Approximate values from a learned model for real and hypothetical materials (not calculations)

With ML-r2SCAN+rVV10, we obtain for Rb3Tl2LiBr6 in Cm a mean electron mass of 0.8 electron masses.
With ML-DFT-r2SCAN, we obtain for Rb2PuBi2O6 in R-3m a mean electron mass of 14 electron masses.
Calculations on ScGa2AsS3 in P1 with ML-r2SCAN+rVV10 yield a mean electron mass of 0.7 electron masses.
With ML-r2SCAN+rVV10, we obtain for PbCs2Br2Cl4 in I4/mmm a mean electron mass of 0.5 electron masses.
With ML-DFT-r2SCAN, we obtain for MgLi2Si in P63/mmc a mean electron mass of 0.3 electron masses.
With ML-r2SCAN+rVV10, we obtain for IrCs3 in P63cm a mean electron mass of 0.7 electron masses.
Calculations on BaCuTiSe3 in Cmcm with ML-DFT-r2SCAN yield a mean electron mass of 1.3 electron masses.
Calculations on NiErO3 in P21/c with ML-r2SCAN+U yield a mean electron mass of 1.2 electron masses.
With ML-DFT-r2SCAN, we obtain for Ce2KN3 in P63/mmc a mean electron mass of 12 electron masses.
Calculations on Mn2ZnNa2O6 in C2/m with ML-r2SCAN+U yield a mean electron mass of 2.6 electron masses.
Calculations on CaB6O10 in P21/c with ML-DFT-r2SCAN yield a mean electron mass of 0.7 electron masses.
Calculations on LiBiP2O7 in P21 with ML-DFT-r2SCAN yield a mean electron mass of 1.5 electron masses.
Calculations on Ag6V2O13As2 in C2/c with ML-DFT-r2SCAN yield a mean electron mass of 3 electron masses.
With ML-DFT-r2SCAN, we obtain for RbNiC2N2I in I4/mmm a mean electron mass of 6 electron masses.
Calculations on Np2LiTl3S6 in C2/m with ML-DFT-r2SCAN yield a mean electron mass of 9 electron masses.
With ML-DFT-r2SCAN, we obtain for BeNpBa3Te3O16 in P-1 a mean electron mass of 16 electron masses.
Calculations on PbSn2AgCsCl8 in Pnn2 with ML-r2SCAN+rVV10, without spin-orbit coupling, over all directions yield a mean electron mass of 0.9 electron masses.
Calculations on AlSc3Se6 in Cmc21 with ML-r2SCAN+rVV10 yield a mean electron mass of 1.1 electron masses.
With ML-DFT-r2SCAN, we obtain for PdBa3As2 in P212121 a mean electron mass of 1.0 electron masses.
Calculations on GaCrF5 in Immm with ML-r2SCAN+U yield a mean electron mass of 1.1 electron masses.
With ML-r2SCAN+rVV10, we obtain for ZrBa4S6 in R-3c a mean electron mass of 1.5 electron masses.
Calculations on PuPbIn2O6 in C2/m with ML-DFT-r2SCAN yield a mean electron mass of 13 electron masses.
Calculations on InHP4O12 in Pmc21 with ML-DFT-r2SCAN yield a mean electron mass of 0.6 electron masses.
With ML-r2SCAN+U, we obtain for MoGa2MnO8 in Cmmm a mean electron mass of 1.0 electron masses.